Estimated by a model fitted to DFT

| Crystal | Space group | Case | Method | Remark | Result |
|---|---|---|---|---|---|
| monoclinic HfO2 | P21/c | In_Hf-La_Hf pair | estimated HSE06 | - | stabilization energy of the pair in In_Hf(0) + La_Hf(0) → In_Hf–La_Hf(0) 1.25 eV |
| low quartz (SiO2) | - | Ga on Si's site next to Na on Si's site | ML-HSE06 | shallow levels aren't counted | E_C − ε(-2/-3) 3.4 eV |